Surrogate-model predictions (not simulated directly)

ML-hybrid DFT (HSE06) predicts that H_i in AsF6Li (space group No. 148) (remark: further charges may be stable) has a transition level above valence band (+1/0) of 5.79 eV.